compound  space group  theory  remark  result
a-Lu82H18 (at.%, 2.144 g/cc)  -  ML-r²SCAN  a learned potential made the glass  static dielectric constant 15
Fr7Rb14EuHI22  P21  ML-r2SCAN+rVV10  -  hole mass 48 m_e
Ba11Ga9C60 (barium gallium carbide)  Amm2  ML-r²SCAN  -  plasma frequency 3.3 eV
GaAlS3  C2/m  ML-r2SCAN+rVV10  -  hole mass 1.4 m_e
film of a-Y0.9Al0.1O1.5 on InGaP2  -  ML-r2SCAN with hybrid band edges  a learned potential made the glass; this method failed a lab check  electron barrier 1.8 eV
β-Ga1.5In0.5O3/β-Ga0.75Al1.25O3 heterojunction, pseudomorphic on β-Al0.25In0.5Ga1.25O3(010)  -  an ML model of a dielectric-dependent hybrid + SOC  this method failed a lab check  hole barrier from the first layer into the second 0.1 eV
Zr3NiSi3 (zirconium nickel silicide)  C2/m  an ML model of the bands' velocities (r2SCAN, with PBEsol's spin-orbit correction)  -  plasma energy in r2SCAN 2.3 eV
amorphous Nb57Y43 oxide  -  ML-r2SCAN+rVV10  a learned potential made the glass  formation energy -3.3 eV/atom
SrMgO2 (strontium magnesium oxide)  Pnma  ML-r²SCAN  -  predicted band gap 4.0 eV
Co63Mg6B31 amorphous alloy (at.%)  -  ML-r²SCAN  a learned potential made the glass  density 7.4 g/cm³
Co2FeAl(111) on top of LuNiSb(110)  -  ML-r2SCAN+rVV10 with HSE06 band edges  this method failed a lab check  electron barrier 0.2 eV
LiZn2Cl5 (lithium zinc chloride)  Cmcm  ML-r2SCAN+rVV10  -  mean electron effective mass 0.5 electron masses